Throughout this document, values are a machine-learned model's estimates of what the named functional would produce, not calculations or measurements. Some random noise has been added.

Result for bixbyite In2O3 containing N substituting for O and the Ta-on-In substitution as nearest neighbours, ML-predicted HSE06 level, pair stabilization energy (energy saved by combining two neutral defects into a neutral complex): about 2.8 eV.
The ML-predicted HSE06 number for the pairing energy (isolated neutral defects minus neutral pair, positive if bound) of the O interstitial next to Sc at an interstitial site in monoclinic HfO2 is 5.0 eV.
Based on ML-predicted HSE06, the neutral-pair binding energy (positive when the pair is more stable than its separate neutral parts) for a single P atom replacing O with an extra vanadium atom between lattice sites as its nearest neighbour in rutile GeO2 is estimated at 3.4 eV.
The pair dissociation energy (energy needed to split the neutral pair into isolated neutral defects) obtained with ML-predicted HSE06 for the Hf-on-Ge substitution next to the O vacancy in GeO2 (P3121) is -0.2 eV.
Going by ML-predicted HSE06, the pair binding energy for the nearest-neighbour configuration of substitutional Ta on the Ge site and the C-on-O substitution in GeO2 (P3121) (remark: all defects neutral) should be 1.8 eV.
The short answer is that the ML-predicted HSE06 binding energy (energy released when two neutral defects form a neutral pair) for an extra Ta atom between lattice sites in the first coordination shell of substitutional Al on the Ga site in GaAs is about 0.5 eV.
For the binding energy (drop in energy from two distant neutral defects to one neutral pair) for the nearest-neighbour pair of the Se_O substitutional defect and an extra Ta atom between lattice sites in fluorite CeO2, the ML-predicted HSE06 value is -0.2 eV.
With the ML-predicted HSE06 functional, the defect-defect binding energy for the first-neighbour pair formed by H occupying one Se site and a single Cu atom replacing Zn in zinc-blende ZnSe (remark: all defects neutral) works out to about 1.0 eV.
The predicted binding energy for a defect pair in zircon, ZrSiO4 with Cr at an interstitial site next to Bi occupying one O site (remark: all defects neutral), using ML-predicted HSE06, is 3.0 eV.
For monolayer MoSe2 with one Mo atom adsorbed on the sheet sitting right next to N substituting for Se, the ML-predicted HSE06 complex binding energy (sum of the two neutral formation energies minus that of the neutral pair) is 1.8 eV.
Question: For θ-Al2O3 containing La on the Al sublattice and Co substituting for Al as nearest neighbours (remark: all defects neutral), what is the binding energy in ML-predicted HSE06? Answer: 0.8 eV.
The complex binding energy (sum of the two neutral formation energies minus that of the neutral pair) that ML-predicted HSE06 assigns to a complex of a single H adatom and one Hf atom adsorbed on the sheet at nearest-neighbour separation in monolayer WS2 is 2.0 eV.
